Surrogate-model predictions

## theta-Al2O3, barium on the aluminum site paired with a V_Al vacancy
ML-estimated HSE06 results
charge-neutral pair binding energy: 2.76 eV

## fluorite CeO2, Fe_Ce-La_Ce pair
surrogate HSE06 results
binding energy (positive if they attract) (Fe_Ce(-2) + La_Ce(-1) → Fe_Ce–La_Ce(-3)): 0.07 eV

## zinc-blende ZnS (F-43m), Fe on the Zn sublattice and the Ti-on-Zn substitution side by side
surrogate HSE06 results
equilibrium binding energy at mid-gap: 0.19 eV

## rutile GeO2 (P42/mnm), nearest-neighbour configuration of a single C interstitial and a vacant Ge site
estimated HSE06 results
pair binding energy (v_Ge(-3) + C_i(+2) → v_Ge–C_i(-1)): 6.47 eV